This document contains no calculations or measurements, only machine-learned estimates of what each named method would give. Some random noise has been added.

With exchange and correlation described by ML-predicted r2SCAN, the interface segregation energy for Ru at an interstitial site at the junction of TiIr and Si(001) (remark: an idealized interface) is -2.7 eV.
Next is an interface between ZrGe2 and Ge(110) containing S at a site normally held by Ge (remark: an idealized interface), where ML-predicted r2SCAN puts the segregation energy per dopant atom at -2.9 eV.
Note that the ML-predicted r2SCAN interface segregation energy (referenced to the dopant inside the semiconductor, negative if the best interface site attracts it) for Yb3Ge5 on Ge(001) with N at a site normally held by Ge at the interface (remark: an idealized interface) is -1.86 eV.
For the dopant segregation energy (best interface site relative to the semiconductor interior, negative if the interface is preferred) for the Ti interstitial at the buried interface of YGa6-covered Si(001) (remark: an idealized interface), the ML-predicted r2SCAN value is about -0.6 eV.
The energy of segregation (dopant at the optimal interface site minus dopant in the semiconductor) obtained with ML-predicted r2SCAN for Zn occupying one Si site at the Ta3Sn (relaxed from COD 4123983)/Si(110) interface (remark: an idealized interface) is about -2.5 eV.
The table lists the ML-predicted r2SCAN interfacial segregation energy (energy at the preferred interface site, taking the semiconductor interior as zero) for a substitutional S atom at the plane of contact between ZrW2 and Si(110) (remark: an idealized interface) as about -3.2 eV.
Note that the ML-predicted r2SCAN interfacial segregation energy (energy at the preferred interface site, taking the semiconductor interior as zero) for Bi occupying one Si site at the interface that Si(001) forms with Er5Si3 (Mn5Si3 type) (remark: an idealized interface) is about -1.3 eV.
ML-predicted r2SCAN puts the interface segregation energy (referenced to the dopant inside the semiconductor, negative if the best interface site attracts it) for the As-on-Si substitution at the interface that Si(110) forms with TaB (remark: an idealized interface) at -0.9 eV.
The segregation energy (best interface site versus semiconductor bulk, negative values favour pile-up) obtained with ML-predicted r2SCAN for the PtZn/SiGe(110) heterointerface hosting one Sb atom in place of a host Si atom (remark: an idealized interface) is -1.3 eV.
ML-predicted r2SCAN segregation energy (best interface site versus semiconductor bulk, negative values favour pile-up) for B at a site normally held by Si at the interface of YRh2 on Si(001) (remark: an idealized interface): -0.5 eV.
If ML-predicted r2SCAN is used for substitutional Si on the Ge site sitting between the Tl film and the Ge(111) surface (remark: an idealized interface), the resulting segregation energy per dopant atom is 0.22 eV.
The interfacial dopant segregation energy for an extra Ru atom between lattice sites at the junction of ErSi and Ge(110) (remark: an idealized interface), according to ML-predicted r2SCAN, is -3.0 eV.
The ML-predicted r2SCAN result for the solute segregation energy (energy with the dopant at its preferred interface site less that with it in the semiconductor) of interstitial S at the interface between amorphous Al0.6Si0.4O1.7 and Si(001) (remark: an idealized interface; a learned potential made the glass) is -2.5 eV.
Going by ML-predicted r2SCAN, the interfacial segregation energy for a single F interstitial at the interface of TiPt3 on Ge(001) (remark: an idealized interface) should be 0.1 eV.
ML-predicted r2SCAN best-site segregation energy for the N interstitial at the Si(110) face beneath a layer of Ca (fcc) (remark: an idealized interface): about -3.3 eV.
With the ML-predicted r2SCAN functional, the segregation energy (minimum dopant energy over interface sites minus its energy within the semiconductor) for a single Sb atom replacing Ge at the buried interface of LaPt5-covered Ge(111) (remark: an idealized interface) works out to -1.3 eV.
For an extra Ta atom between lattice sites at the interface of Si(110) with an overlayer of EuSi2 (remark: an idealized interface), the ML-predicted r2SCAN interfacial dopant segregation energy is -3.14 eV.
The interface segregation energy for the Ta5Si3/Si(111) heterointerface hosting one Ni atom in an interstitial position (remark: an idealized interface), according to ML-predicted r2SCAN, is -0.9 eV.
